Machine-learning estimates, not calculations

estimated r2SCAN+rVV10 gives P63/mmc Tc(10-11) on Fm-3m Co(100) a work of separation of 5.19 J/m².
estimated r2SCAN+rVV10 predicts that MgI₂(011̄1) on an Ag₅SbS₄(010) substrate has a work of separation of 0.33 J/m².
estimated r2SCAN+rVV10 predicts that Cmc21 Rb2Se3(110) on P21/m PbTi3O7(001) has a work of separation of 0.72 J/m².
estimated r2SCAN+rVV10 predicts that the interface between Li(110) and quartz-type GeO₂(0001) (remark: this method failed a lab check: a work of adhesion's change between two substrates) has a work of separation of 2.35 J/m².
estimated r2SCAN+rVV10 gives Ru(101̄1) on a ZrW₂(111) substrate a work of separation of 6.24 J/m².
estimated r2SCAN+rVV10 gives Pnma CoB(001) on Pm-3m LaPd3(111) a work of separation of 3.68 J/m².
estimated r2SCAN+rVV10 gives CaF₂(110) on a Ca₃GeO(121) substrate a work of separation of 1.37 J/m².
estimated r2SCAN+rVV10 gives Cmcm CaAg(111) on I41/amd NbBO4(110) (remark: this method failed a lab check: work of separation) a work of separation of 1.61 J/m².
estimated r2SCAN+rVV10 gives Pnma Ca3SiO(001) on P42/mnm ZnF2(110) a work of separation of 1.73 J/m².
estimated r2SCAN+rVV10 predicts that cubic ZnS(111)A on a NaYS₂(0001) substrate has a work of separation of 0.78 J/m².
estimated r2SCAN+rVV10 gives Be(0001) on a Ti₃B₄(001) substrate a work of separation of 3.35 J/m².
estimated r2SCAN+rVV10 predicts that I4/mmm Ba2ZnN2(101) on I41/a SrWO4(101) has a work of separation of 0.82 J/m².
estimated r2SCAN+rVV10 predicts that Ga(010) on B-ended MgB2(10−14) (aluminium diboride structure) (remark: this method has passed no lab check, and failed one on pairs that react) has a work of separation of 1.76 J/m².
estimated r2SCAN+rVV10 predicts that AuSn₄(110) on an Y₂Ge₂O₇(001) substrate (remark: this method failed a lab check: work of separation) has a work of separation of 0.75 J/m².
estimated r2SCAN+rVV10 predicts that Cmcm CrB(021) on P21/c MoO2(100) has a work of separation of 3.23 J/m².
estimated r2SCAN+rVV10 predicts that Mn₅Ge₃(101̄0) on a TaSe₃(001) substrate has a work of separation of 1.01 J/m².